Sm2W2Au2C in C2/m, no. 12, (100) slab / ML-r²SCAN / work function 3.4 eV
Y2ZrAg in P4/mmm, (001) surface / ML-r²SCAN / work function 3.6 eV